Estimated by a model fitted to DFT

Fm-3m VN(100) on P42/mnm RuO2(110) | estimated r2SCAN+rVV10 | separation work: 2.1 J/m2
Mo(111)/KHoS2(10-11) | estimated r2SCAN+rVV10 (remark: this method failed a lab check: work of separation) | separation work: 1.5 J/m2
R3m NiS(02-21) on Fm-3m K2Te(110) | estimated r2SCAN+rVV10 (remark: this method failed a lab check: work of separation) | separation work: 0.6 J/m2
Fm-3m TbTe(100) on P63/mmc TaS2(0001) | estimated r2SCAN+rVV10 | separation work: 1.3 J/m2
Ru(0001)/Ar(111) | estimated r2SCAN+rVV10 (remark: this method failed a lab check: work of separation) | separation work: 0.2 J/m2
P63/mmc AlTi4N3(0001) on Immm Li2PdO2(001) | estimated r2SCAN+rVV10 (remark: this method failed a lab check: work of separation) | separation work: 4.3 J/m2
LaZn(110)/LaSF(001) | estimated r2SCAN+rVV10 (remark: this method failed a lab check: work of separation) | separation work: 1.1 J/m2
Co2MnSi(111)/Mg2Ge(111) | estimated r2SCAN+rVV10 (remark: this method failed a lab check: work of separation) | separation work: 2.4 J/m2
LaH2(111)/Nd2O2S(0001) | estimated r2SCAN+rVV10 (remark: this method failed a lab check: work of separation) | separation work: 1.6 J/m2
Pd3Sn(110)/BiInO3(100) | estimated r2SCAN+rVV10 (remark: this method failed a lab check: work of separation) | separation work: 1.5 J/m2
ZrB2(11-20)/Ag3Sn(100) | estimated r2SCAN+rVV10 | separation work: 2.3 J/m2
TiRu(111)/hexagonal MoTe2(0001) | estimated r2SCAN+rVV10 (remark: this method failed a lab check: work of separation) | separation work: 1.7 J/m2
Fdd2 Au2O3(100) on R-3m Bi2Te2Se(0001) | estimated r2SCAN+rVV10 | separation work: 0.9 J/m2
CoAl(110)/matlockite-type BiOCl(001) interface | estimated r2SCAN+rVV10 (remark: this method failed a lab check: a work of adhesion's change between two substrates) | ideal work of separation (W_sep): 0.4 J/m2
P-6m2 WN(0001) on Pnma LaInO3(110) | estimated r2SCAN+rVV10 (remark: this method failed a lab check: work of separation) | separation work: 2.9 J/m2
R-3m PdCoO2(0001) on Cm ScAl3N4(010) [wurtzite (11-20)] | estimated r2SCAN+rVV10 (remark: this method failed a lab check: work of separation) | separation work: 3.2 J/m2
V2AlC(0001)/YNi2(100) | estimated r2SCAN+rVV10 | separation work: 4.1 J/m2
Cmcm YGe3(010) on Pm-3m Ca3SnO(110) | estimated r2SCAN+rVV10 (remark: this method failed a lab check: work of separation) | separation work: 1.3 J/m2
ThNi2(10-10)/Zr2N2S(0001) | estimated r2SCAN+rVV10 (remark: this method failed a lab check: work of separation) | separation work: 2.5 J/m2
I4/m Zr5Te4(110) on C2/c LaNbO4(010) | estimated r2SCAN+rVV10 (remark: this method failed a lab check: work of separation) | separation work: 0.9 J/m2
TiSi2(010) [Fddd]/SrIn2P2(0001) | estimated r2SCAN+rVV10 (remark: this method failed a lab check: work of separation) | separation work: 1.7 J/m2
NiSb(10-10)/KZnF3(100) | estimated r2SCAN+rVV10 (remark: this method failed a lab check: work of separation) | separation work: 0.3 J/m2
HfMo2(111)/Ge4As2Te7(0001) | estimated r2SCAN+rVV10 (remark: this method failed a lab check: work of separation) | separation work: 3.3 J/m2
Nb3Al2C(100)/Co2Si(100) | estimated r2SCAN+rVV10 | separation work: 5.5 J/m2
TaNi2(110)/Cr5B3(001) | estimated r2SCAN+rVV10 | separation work: 5.4 J/m2
P6/mmm YbSi2(11-20) on P213 PdGa(100) | estimated r2SCAN+rVV10 | separation work: 1.9 J/m2
Ta6S(100)/Y2C(10-14) | estimated r2SCAN+rVV10 | separation work: 2.4 J/m2
Rh(111)/spinel-type MgGa2O4(001) interface | estimated r2SCAN+rVV10 (remark: this method failed a lab check: a work of adhesion's change between two substrates) | ideal work of separation (W_sep): 1.2 J/m2
Pnma Ir3Si4(100) on Pm-3m KTaO3(100) | estimated r2SCAN+rVV10 (remark: this method failed a lab check: work of separation) | separation work: 1.3 J/m2
Ta(100)/BiOF(001) | estimated r2SCAN+rVV10 (remark: this method failed a lab check: work of separation) | separation work: 1.4 J/m2
Fm-3m TaC(100) on Fm-3m PbSe(111) | estimated r2SCAN+rVV10 (remark: this method failed a lab check: work of separation) | separation work: 0.6 J/m2
cubic CdS(110)/AlInP2(112) [zincblende (110)] | estimated r2SCAN+rVV10 | separation work: 1.6 J/m2